Estimates, from a fitted model

# ML-estimated energy of formation [eV/atom]
Cs2LiCeCl6 | -2.49
Li4Ca(AlO3)2 | -2.88
Ce15CdSn13 | -0.81
PrAsS4 | -1.06
AsAg3 | 0.03
K2CdCl4 | -1.91
Sn2Bi2O7 | -1.66
Be2Si2Ge | -0.02
TmHf | -0.09
Ni8GeSe6 | -0.34
CeIn | -0.58
Sc2SiO4F2 | -3.81
BiI0.35Br0.65 | -0.43
SeCa5O8 | -2.78
Nd2Sn2Te7 | -0.90
Re2O5 | -1.57